In place of calculations or measurements, all entries below give a machine-learned model's estimate of what the named method would yield. Some random noise has been added.

According to estimated HSE06, the pair binding energy (neutral charge states, negative if unbound) for the 1NN complex of the S_Si substitutional defect with Ba on a host lattice site in silicon equals about 3.11 eV.
The estimated r2SCAN segregation energy (energy change on moving the dopant from inside the semiconductor to its most stable interface site) for Ga at a site normally held by Ge at the junction of Zr5Ge3 (Mn5Si3 type) and Ge(111) (remark: an idealized interface) is -0.16 eV.
[estimated HSE06] The binding energy for an interstitial N atom next to the Bi-on-O substitution in rutile TiO2 (remark: all defects neutral) is 1.91 eV.
Going by estimated r2SCAN, the dopant segregation energy for the Sb_Si substitutional defect placed at the amorphous Sc0.6La0.4O1.5-on-Si(001) interface (remark: an idealized interface; a learned potential made the glass) should be about -0.5 eV.
If estimated HSE06 is used for substitutional La on the Ge site with the Be_Ge substitutional defect as its nearest neighbour in Ge (Fd-3m), the resulting neutral-pair binding energy (positive when the pair is more stable than its separate neutral parts) is about 1.7 eV.
Our estimated r2SCAN estimate of the segregation energy (minimum dopant energy over interface sites minus its energy within the semiconductor) for Se substituting for Si placed at the ZrSi-on-Si(110) interface (remark: an idealized interface) is -2.7 eV.
We consider an interstitial Zn atom next to the Bi-on-Si substitution in SiGe, ordered as zinc blende (the real alloy is random), for which the estimated HSE06 pair binding energy (neutral charge states, negative if unbound) is 0.58 eV.
The value we adopt for the estimated r2SCAN segregation energy (dopant energy at the best interface site minus that inside the semiconductor) of an interstitial Li atom at the plane of contact between Ti and SiGe(001) (remark: an idealized interface) is -1.0 eV.
Property: pair binding strength (energy by which the neutral pair lies below its separate neutral constituents); system: F at an interstitial site immediately neighbouring the Cd_Hf substitutional defect in HfSiO4 (I41/amd); estimated HSE06 value: about 1.2 eV.
For the Cl_i defect at the interface between amorphous Hf0.7Ga0.3O1.85 and SiGe3(001) (remark: an idealized interface; a learned potential made the glass), estimated r2SCAN gives the energy of segregation (dopant at the optimal interface site minus dopant in the semiconductor) as -3.26 eV.
